{"compound": "intermetallic Sc4NiAl", "space_group": "#216", "method": "ML-r2SCAN meta-GGA", "modulus of rigidity (G) [GPa]": 33.2}
{"compound": "Ta(110) on top of LiGaO2(100)", "method": "ML-r²SCAN+rVV10", "remark": "this method failed a lab check", "work of separation W_sep [J/m²]": 2.89}
{"compound": "Ni4Sn2Te3S3", "space_group": "P3m1", "method": "ML-DFT (PBEsol)", "E_f [eV per atom]": -0.31}
{"compound": "KTaBr6 (potassium tantalum bromide)", "space_group": "#216", "method": "ML-r²SCAN+rVV10", "electron effective mass m* [mₑ]": 1.53}
{"compound": "BiAgS2", "space_group": "Pnma", "system": "Bi on Ag's site, in the growth that favours it most", "method": "ML-r²SCAN+rVV10 with HSE06 band edges", "remark": "further charges may be stable", "defect formation enthalpy with the Fermi energy at midgap [eV]": 0.63}
{"compound": "MgS1−xSex (x = 0.6875)–InP heterointerface, (001) orientation, at the in-plane lattice constant of InP", "method": "ML-HSE06 + spin-orbit coupling", "remark": "this method failed a lab check", "electron barrier from the first layer into the second layer [eV]": -0.82}
{"compound": "ClGe3", "space_group": "R32", "method": "ML-r2SCAN meta-GGA", "estimated VBM–CBM gap [eV]": 0.19}
{"compound": "CaAl2O4", "space_group": "P21/m", "system": "Ti on Al's site", "method": "ML-DD-RSH-CAM", "remark": "further charges may be stable", "donor level (+/0) above E_v [eV]": 4.82}
{"compound": "Ge4CO6", "space_group": "F-43m", "system": "C on Ge's site", "method": "ML-DD-RSH-CAM", "remark": "further charges may be stable", "acceptor level (0/−) above E_v [eV]": 5.50}
{"compound": "NiMoO4", "space_group": "R3", "method": "ML-r²SCANh", "static ε_r": 9.2}
{"compound": "Nb4Tl2C3 (niobium thallium carbide)", "space_group": "#164", "system": "(02-21) slab", "method": "ML-r2SCAN meta-GGA", "γ_surf [J/m²]": 1.46}
{"compound": "intermetallic IrAu6Sc", "space_group": "#38", "method": "ML-r2SCAN meta-GGA", "estimated VBM–CBM gap [eV]": 0.00}
{"compound": "MoP2(010) [Cmc21] grown on YPO4(110) [I41/amd]", "method": "ML-r²SCAN+rVV10", "remark": "this method failed a lab check", "work of separation W_sep [J/m²]": 0.51}
{"compound": "Ba6HfSc4NbO18", "space_group": "#2", "method": "ML-r²SCAN+U", "bulk modulus K [GPa]": 139}
{"compound": "CoNi2F6", "space_group": "P42/mnm", "method": "ML-r²SCAN+U", "remark": "without LO-TO splitting", "maximum zone-center phonon frequency (no LO-TO splitting) [cm-1]": 533}
{"compound": "Ca5SnS6 (calcium tin sulfide)", "space_group": "#12", "method": "ML-r2SCAN meta-GGA", "hole effective mass m_p* [mₑ]": 2.52}
{"compound": "Zn(0001) on top of Si-terminated La2SiO5(010)", "method": "ML-r²SCAN+rVV10 with HSE06 band edges", "E_c − E_F at the interface [eV]": 2.11}
{"compound": "intermetallic Hf3Sn", "space_group": "#223", "system": "(211) slab", "method": "ML-r2SCAN meta-GGA", "γ_surf [J/m²]": 1.63}
{"compound": "Sr9Ni6P7Pt9", "space_group": "#44", "method": "ML-r²SCAN+rVV10", "estimated VBM–CBM gap [eV]": 0.00}
{"compound": "lead in palladium at 600 K", "method": "ML-r2SCAN meta-GGA", "free energy of grain boundary segregation [eV]": -0.34}
{"compound": "amorphous SiO2/HfO2 with an oxide layer of B", "method": "ML-r2SCAN meta-GGA", "remark": "a learned potential made the glass; this method failed a lab check; the HfO2 is largely crystalline", "V_th shift [V]": -0.140}
{"compound": "Li2BiSbS4", "space_group": "#31", "system": "at 300 kelvin", "method": "ML-r2SCAN meta-GGA", "lattice thermal conductivity without isotope scattering [W/m·K]": 1.49}
{"compound": "Ru(0001) on top of TiSi-terminated Ti5Si3(10−11)", "method": "ML-r²SCAN+rVV10", "remark": "this method failed a lab check", "work of separation W_sep [J/m²]": 4.56}
{"compound": "Zn2GeO4", "space_group": "#62", "method": "ML-HSE06 hybrid DFT", "static ε_r": 6.7}
{"compound": "Ra8HfZrO12 (radium hafnium zirconium oxide)", "space_group": "#5", "system": "vacancy-mediated Ra self-diffusion, ion charge: 2, path: the easiest", "method": "ML-HSE06 on a learned potential's paths", "migration barrier E_m [eV]": 1.05}
{"compound": "IrTe2 contact to InGaAs2(001)", "method": "ML-r²SCAN with HSE06 band edges", "remark": "this method failed a lab check", "E_c − E_F at the interface [eV]": 0.09}
{"compound": "Rh2P contact to Si(001), with Zr segregation", "method": "ML-r2SCAN meta-GGA", "interfacial energy γ [J/m²]": 0.04}
{"compound": "melt-quenched amorphous Al24P13.4Y2O37.7N23.1", "method": "ML-r²SCAN with HSE06's shift", "remark": "a learned potential made the glass; this method failed a lab check", "estimated E_Tauc [eV]": 5.10}
{"compound": "TaHTe2", "space_group": "#156", "method": "ML-r²SCAN+rVV10", "estimated VBM–CBM gap [eV]": 1.28}
{"compound": "magnesium in iridium at 600 K", "method": "ML-r2SCAN meta-GGA", "free energy of grain boundary segregation [eV]": -0.41}
{"compound": "LiBC2O6", "space_group": "I-42d", "system": "(102) surface", "method": "ML-r2SCAN meta-GGA", "E_vac − E_VBM [eV]": 7.44}
{"compound": "In0.75Al0.25As/GaAs0.3125P0.6875 on InP(001)", "method": "ML-HSE06 + spin-orbit coupling", "remark": "this method failed a lab check", "hole barrier from the first layer into the second layer [eV]": -0.09}